Surrogate-model predictions

According to surrogate HSE06, Fe substituting for In adjacent to Ti occupying one In site in bixbyite In2O3 has a binding energy for all-neutral constituents of 0.62 eV.
At the surrogate HSE06 level, the Au interstitial in charge state -1 in GaP in F-43m (zinc-blende) shows a migration barrier of 0.74 eV.
At the estimated r2SCAN level, vacancy-mediated manganese diffusion in AlN in P63mc (wurtzite, on Al's site, paired with a vacancy of Al, charge -1) shows a migration barrier of 2.86 eV.
According to estimated HSE06, the Te_C-N_i complex in 4H-SiC has a binding energy (positive if they attract) (Te_C(+2) + N_i(0) → Te_C–N_i(+2)) of -0.51 eV.
According to surrogate HSE06, Br on O's site next to Ta on Hf's site in polar orthorhombic HfO2 (remark: shallow levels aren't counted) has a position of the -4/-5 level above the VBM of 5.87 eV.
At the estimated HSE06 level, the nearest-neighbour pair of a single C atom replacing La and the Re-on-La substitution in hexagonal La2O3 shows a complex binding energy for total charge -1 of 1.71 eV.
At the ML-HSE06 level, a complex of beryllium replacing a silicon atom and an iron interstitial in β-Si3N4 shows a binding energy of the -2 complex of 0.59 eV.
At the ML-predicted HSE06 level, Mg occupying one Ga site as a nearest neighbour of Mo at a site normally held by Ga in β-Ga2O3 (remark: shallow levels aren't counted) shows a transition level for +2/+1 relative to the VBM of 1.73 eV.
At the ML-estimated HSE06 level, the first-neighbour pair formed by a single Ni interstitial and Al substituting for C in diamond (remark: shallow levels aren't counted) shows a transition level above valence band (0/-1) of 3.54 eV.
According to surrogate HSE06, the first-neighbour pair formed by an interstitial Cu atom and Cl substituting for S in 2H-MoS2 in P63/mmc has a binding energy (positive if they attract) (Fermi level at the conduction band's bottom) of 0.44 eV.
At the ML-estimated HSE06 level, scandium at an yttrium site paired with substitutional zirconium on the yttrium sublattice in cubic Y2O3 in Ia-3 shows a charge-conserving binding energy for Sc_Y(+1) + Zr_Y(+1) → Sc_Y–Zr_Y(+2) of -0.08 eV.
At the ML-estimated r2SCAN level, Cl_O–V_O pair [+1] in TiO2 in I41/amd (anatase) shows a migration energy of 2.67 eV.
According to estimated HSE06, Mo on Sc's site next to Nb on Sc's site in cubic Sc2O3 (remark: shallow levels aren't counted) has a +3/+2 thermodynamic level (from VBM) of 3.45 eV.
At the ML-estimated HSE06 level, interstitial copper beside hafnium at a gallium site in wurtzite GaN shows a fixed-charge binding energy (q = +2) of -0.22 eV.
According to ML-predicted HSE06, an extra, interstitial Si atom beside Ge on the Si site in α-quartz SiO2 (remark: shallow levels aren't counted) has a +1/0 level, VBM-referenced of 4.44 eV.
At the ML-predicted HSE06 level, the Sn_Ge-Li_i complex in rutile GeO2 shows a binding energy (positive if they attract) (Sn_Ge(0) + Li_i(+1) → Sn_Ge–Li_i(+1)) of 0.03 eV.